Estimates from a network trained on simulations for real and hypothetical materials (not calculations).

Crystal & Space group & Theory & Hole effective mass [mₑ] \\
\hline
BSbSeS$_3$ & P31m & ML-r²SCAN & 1.03 \\
Ba2ZnSi2O7 & P-421m & ML-r2SCAN+U & 4.5 \\
Am$_3$Ca$_7$Sb$_3$TeO$_{22}$ & Pc & ML-r²SCAN & 13.9 \\
MnLiPO$_4$ & Cmcm & ML-r2SCAN+U & 3.8 \\
Fr2NaGdCl6 & Fm-3m & ML-r2SCAN+rVV10 & 2.68 \\
CrPbRbOF$_6$ & C2/m & ML-r2SCAN+U & 15.4 \\
V$_{24}$MgSr$_{11}$O$_{72}$ & Pm & ML-r²SCAN & 12.6 \\
Li$_3$SiO$_4$ & I$\bar{4}$2m & ML-HSE06 & 4.2 \\
SiP4 & P-1 & ML-r²SCAN & 0.71 \\
NaTl2SrBr5 & Cmc21 & ML-r2SCAN+rVV10 & 1.45 \\
Cd$_2$Sb$_2$Se$_7$ & C2/m & ML-r²SCAN & 0.76 \\
C$_{10}$H$_{14}$N$_2$O$_2$S & P$\bar{1}$ & ML-r2SCAN+rVV10 & 9.3 \\